According to ML-r²SCAN+rVV10, TiO2-terminated SrTiO3 (001) covered by CuZn (110) (remark: this method failed a lab check) has a work of separation of 0.9 J m-2.

According to ML-DFT (r2SCAN), the (010) monoclinic BaSnN2 surface (P21/c, no. 14) (from the bulk band edges) has an ionization potential (IP) of 3.6 eV.

According to ML-r²SCAN+rVV10, orthorhombic Ag2SiO3 (001) covered by MAX-phase V2GaC (0001) (remark: this method failed a lab check) has a work of separation of 3.3 J m-2.

At the ML-hybrid DFT (HSE06) level, monoclinic NiAu4S3 (C2/c, no. 15) shows a predicted band gap of 0.9 eV.

At the ML-r²SCAN+rVV10 with HSE06 band edges level, LaGaO3 (120) covered by Sc (0001) shows a Schottky barrier to the conduction band of 1.4 eV.

According to ML-DD-RSH-CAM, the Se vacancy (V_Se) in trigonal Mo2SeO3 (P3m1, no. 156) (remark: further charges may be stable) has a (0/−1) defect level above the top of the valence band of 1.3 eV.

At the ML-r²SCAN+U level, monoclinic ordered Cs0.4Li0.6I (C2/m, no. 12) shows an E_form of -1.5 eV atom⁻¹.

At the ML-DFT (r2SCAN) level, the (0001) rhombohedral V6FeAl surface (R3m, no. 160) shows a WF of 4.1 eV.

At the ML-r²SCAN with HSE06's shift level, non-crystalline Hf24.7Ta8.7O57.2N9.3 (remark: a learned potential made the glass; this method failed a lab check) shows a predicted Tauc bandgap Eg of 4.0 eV.

At the ML-r²SCAN+U level, monoclinic Ba3MgW2O9 (C2, no. 5) (remark: without LO-TO splitting) shows a top zone-centre optical mode of 796 cm^-1.

At the ML-DFT (r2SCAN) level, tetragonal LaNi4Zn8 (I4/mmm, no. 139) shows a ρ(300 K) of 27 μΩ-cm.

At the ML-DFT (r2SCAN) level, tetragonal Sr2Hf2InPb4Au6 (P42/mnm, no. 136) shows a predicted band gap of 0.0 eV.

According to ML-DFT (r2SCAN), the (210) surface of MnRuSi (Pnma) has a WF of 4.6 eV.

At the ML-r²SCAN with HSE06 band edges level, a F atom occupying an O lattice site (F_O) in schafarzikite-type ZnSb2O4 (remark: further charges may be stable) shows a (+1/0) defect level above the top of the valence band of 3.2 eV.

According to ML-hybrid DFT (HSE06), triclinic K4FeO4 (P-1, no. 2) has an electronic part of the relative permittivity (εel) of 2.9.

According to ML-r²SCAN+rVV10, the (101) tetragonal PbAcO2Br surface (I4mm, no. 107) (from the bulk band edges) has an ionization potential (IP) of 5.2 eV.

According to ML-r²SCAN with HSE06's shift, non-crystalline Hf25K11.3Zr2.7O61 (remark: a learned potential made the glass; this method failed a lab check) has a predicted Tauc bandgap Eg of 5.4 eV.

At the ML-r²SCAN+rVV10 level, BL CuBiP2Se6 (SG #148) (remark: this method failed a lab check) shows a work of separation of 0.27 J m-2.

At the ML-r²SCAN+rVV10 level, tetragonal Ca8La24P20SeS3 (I-4, no. 82) shows an E_form of -1.7 eV atom⁻¹.

At the ML-r²SCAN on a learned potential's paths level, Sm vacancy diffusion in monoclinic SmNi2B2 (C2/c, no. 15) (path: the easiest) shows a migration energy of 2.2 eV.

According to ML-DFT (r2SCAN), monoclinic CrH15C12NO4 (C2/c, no. 15) (at 300 K) has an isotopically pure lattice thermal conductivity of 1.4 W/(m K).

According to ML-r²SCAN+rVV10, non-crystalline Nb16.2Ti14.4O69.4 (remark: a learned potential made the glass) has a Young's modulus E of 89 GPa.

At the ML-r²SCAN+rVV10 level, Cu (100)/PbI2 monolayer shows a work per unit area to rigidly separate the interface of 0.5 J m-2.

According to ML-HSE06 with spin–orbit coupling, In0.25Al0.75As/In0.4375Al0.5Ga0.0625As on AlSb(001) (remark: this method failed a lab check) has a valence-band edge of In0.25Al0.75As above that of In0.4375Al0.5Ga0.0625As of -0.1 eV.